crystal & space group & case & theory & remark & result \\
\hline
Ge2P2Se6 & R-3 & temperature: 300 & ML-r2SCAN meta-GGA & - & isotropic average of the lattice thermal conductivity tensor at 300 K without isotopic disorder (phonon Boltzmann equation, r2SCAN meta-GGA) 1.33 W m-1 K-1 \\
Fm-3m GeTe(111) on Cmce LaOS(111) & - & - & ML-r2SCAN+rVV10 with HSE06 band edges & - & VBM of GeTe relative to LaOS 0.82 eV \\
rhombohedral Fe$_{3}$Ga$_{6}$S$_{8}$ & R$\bar{3}$m & - & ML-r2SCAN meta-GGA & - & shear modulus of elasticity 21.1 GPa \\
monoclinic BiY$_{3}$O$_{3}$ & C2/m & magnesium replacing yttrium, at the defect's most favorable μ limit & ML-r2SCAN with HSE06 band edges & further charges may be stable & formation energy (E$_{F}$ = E$_{g}$/2) 0.02 eV \\